crystal & symmetry & system & functional & median mean free path of heat-carrying phonons [nm] \\
\hline
Rb3Ni2F7 & I4/mmm & at 300 K & ML-r2SCAN+U & 19 \\